These calculated values have been blurred a little, so none is exact

1. HfO2 (space group Pca21), V_Hf vacancy beside zirconium substituting for hafnium: approximate HSE06 (remark: Zr_Hf–v_Hf can rearrange into a lower defect; v_Hf can rearrange into a lower defect) binding energy for Zr_Hf(0) + v_Hf(-2) → Zr_Hf–v_Hf(-2) 0.23 eV
2. wurtzite GaN (space group P63mc), nearest-neighbour pair of Ge occupying one Ga site and Fe occupying one Ga site: approximate HSE06 energy gain upon Fe_Ga(0) + Ge_Ga(+1) → Fe_Ga–Ge_Ga(+1) -0.18 eV